Machine-learning estimates, not calculations

Crystal & Method & Remark & Work of separation [J/m²] \\
\hline
Pd$_2$B(101) [Pnnm]/Nb$_2$GaC(0001) [P6$_3$/mmc] stack & ML-r2SCAN+rVV10 & - & 4.61 \\
Pt(100) [Fm$\bar{3}$m]/PdCoO$_2$(01$\bar{1}$2) [R$\bar{3}$m] stack & ML-r2SCAN+rVV10 & - & 2.43 \\
YMg(100) [Pm$\bar{3}$m]/ZnSe(110) [F$\bar{4}$3m] stack & ML-r2SCAN+rVV10 & this method failed a lab check: work of separation & 2.03 \\
Ta$_3$AlC$_2$(0001) [P6$_3$/mmc]/Ag$_2$SeO$_4$(001) [Fddd] stack & ML-r2SCAN+rVV10 & this method failed a lab check: work of separation & 5.46 \\